Output of a DFT surrogate for possibly hypothetical materials (not simulated directly).

With an ML model of the study of a defect (r2SCAN, against HSE06's band edges), we obtain for the F interstitial (F_i) in monoclinic ScTaO4 [No. 13] (remark: further charges may be stable) a defect formation energy (DFE) with E_F at the center of the band gap, under defect-favoring growth conditions of 1.8 eV.

Calculations on antisite Sn on the La sublattice (Sn_La) in monoclinic La2Sn2O5 [No. 11] (at the chemical potential limit most favorable to the defect) with ML-r2SCAN with HSE06 band edges (remark: further charges may be stable) yield a defect formation enthalpy with the Fermi energy at midgap of 0.9 eV.

Calculations on Si substituting for C (Si_C) in triclinic C17H9ClO3 [No. 2] (at the chemical potential limit most favorable to the defect) with ML-r2SCAN with HSE06 band edges (remark: further charges may be stable) yield a defect formation enthalpy with the Fermi energy at midgap of 2.7 eV.

Calculations on antisite Mo on the Se sublattice (Mo_Se) in hexagonal B2MoSe2S [No. 194] (at the chemical potential limit most favorable to the defect) with ML-r2SCAN+rVV10 with HSE06 band edges (remark: further charges may be stable) yield a defect formation enthalpy with the Fermi energy at midgap of 4.3 eV.

Calculations on a S vacancy defect (Vac_S) in rhombohedral BS [No. 166] (at the chemical potential limit most favorable to the defect) with ML-r2SCAN+rVV10 with HSE06 band edges (remark: further charges may be stable) yield a defect formation enthalpy with the Fermi energy at midgap of 3.6 eV.

Calculations on F substituting for S (F_S) in orthorhombic Bi2CuScS5 [No. 36] (at the chemical potential limit most favorable to the defect) with ML-r2SCAN+rVV10 with HSE06 band edges (remark: further charges may be stable) yield a defect formation enthalpy with the Fermi energy at midgap of 0.9 eV.

Calculations on Cl substituting for S (Cl_S) in hexagonal La3CuSiS7 [No. 173] (at the chemical potential limit most favorable to the defect) with ML-r2SCAN with HSE06 band edges (remark: further charges may be stable) yield a defect formation enthalpy with the Fermi energy at midgap of 0.4 eV.

With ML-r2SCAN with HSE06 band edges, we obtain for a native Ba interstitial (Ba_i) in triclinic BaSiO3 [No. 2] (at the chemical potential limit most favorable to the defect) (remark: further charges may be stable) a defect formation enthalpy with the Fermi energy at midgap of 1.9 eV.

With ML-r2SCAN with HSE06 band edges, we obtain for La substituting for Ba (La_Ba) in hexagonal Ba3(BO3)As [No. 194] (at the chemical potential limit most favorable to the defect) (remark: further charges may be stable) a defect formation enthalpy with the Fermi energy at midgap of -0.1 eV.

Calculations on an O vacancy defect (Vac_O) in orthorhombic Y2Ge2O7 [No. 73] with an ML model of the study of a defect (r2SCAN, against HSE06's band edges) (remark: further charges may be stable) yield a defect formation energy (DFE) with E_F at the center of the band gap, under defect-favoring growth conditions of 0.6 eV.

Calculations on the Li interstitial (Li_i) in orthorhombic AgHgSI [No. 19] with an ML model of the study of a defect (r2SCAN+rVV10, against HSE06's band edges) (remark: further charges may be stable) yield a defect formation energy (DFE) with E_F at the center of the band gap, under defect-favoring growth conditions of 0.7 eV.

Calculations on C substituting for Bi (C_Bi) in monoclinic Ca2Bi2O2Se3 [No. 12] (at the chemical potential limit most favorable to the defect) with ML-r2SCAN with HSE06 band edges (remark: further charges may be stable) yield a defect formation enthalpy with the Fermi energy at midgap of 3.0 eV.

Calculations on the In interstitial (In_i) in Lu3Ga5O12 garnet (at the chemical potential limit most favorable to the defect) with ML-r2SCAN with HSE06 band edges (remark: further charges may be stable) yield a defect formation enthalpy with the Fermi energy at midgap of 3.7 eV.

With ML-r2SCAN+rVV10 with HSE06 band edges, we obtain for Ag substituting for In (Ag_In) in orthorhombic BaIn2Se4 [No. 70] (at the chemical potential limit most favorable to the defect) (remark: further charges may be stable) a defect formation enthalpy with the Fermi energy at midgap of 0.9 eV.

With ML-r2SCAN with HSE06 band edges, we obtain for Nd on La's site in La2O2Te [I4/mmm] (in the growth that favours it most) (remark: further charges may be stable) a defect formation enthalpy with the Fermi energy at midgap of -0.1 eV.

With ML-r2SCAN with HSE06 band edges, we obtain for Y on Ba's site in Ba2Si5N8 [Pmn21] (in the growth that favours it most) (remark: further charges may be stable) a defect formation enthalpy with the Fermi energy at midgap of 0.4 eV.

With ML-r2SCAN+rVV10 with HSE06 band edges, we obtain for interstitial H in BeCdSn2As4 [I-4] (in the growth that favours it most) (remark: further charges may be stable) a defect formation enthalpy with the Fermi energy at midgap of 1.6 eV.

With ML-r2SCAN+rVV10 with HSE06 band edges, we obtain for F substituting for Se (F_Se) in monoclinic LaSc2In3Se6 [No. 12] (at the chemical potential limit most favorable to the defect) (remark: further charges may be stable) a defect formation enthalpy with the Fermi energy at midgap of 1.6 eV.

With an ML model of the study of a defect (r2SCAN, against HSE06's band edges), we obtain for N substituting for O (N_O) in tetragonal Zn2GeO4 [No. 82] (remark: further charges may be stable) a defect formation energy (DFE) with E_F at the center of the band gap, under defect-favoring growth conditions of 2.6 eV.

Calculations on Mg substituting for Li (Mg_Li) in tetragonal LiGeBO4 [No. 82] (at the chemical potential limit most favorable to the defect) with ML-r2SCAN with HSE06 band edges (remark: further charges may be stable) yield a defect formation enthalpy with the Fermi energy at midgap of 0.3 eV.

With an ML model of the study of a defect (r2SCAN+rVV10, against HSE06's band edges), we obtain for O substituting for F (O_F) in triclinic C21H16FN [No. 2] (remark: further charges may be stable) a defect formation energy (DFE) with E_F at the center of the band gap, under defect-favoring growth conditions of 0.9 eV.

With ML-r2SCAN with HSE06 band edges, we obtain for an As vacancy defect (Vac_As) in monoclinic Be2Si2As3P [No. 5] (at the chemical potential limit most favorable to the defect) (remark: further charges may be stable) a defect formation enthalpy with the Fermi energy at midgap of 2.7 eV.

With ML-r2SCAN with HSE06 band edges, we obtain for Ga substituting for Si (Ga_Si) in wadeite (K2ZrSi3O9) (at the chemical potential limit most favorable to the defect) (remark: further charges may be stable) a defect formation enthalpy with the Fermi energy at midgap of 0.5 eV.

With ML-r2SCAN+rVV10 with HSE06 band edges, we obtain for S substituting for Se (S_Se) in orthorhombic Na2CuTaSe4 [No. 70] (at the chemical potential limit most favorable to the defect) (remark: further charges may be stable) a defect formation enthalpy with the Fermi energy at midgap of 0.2 eV.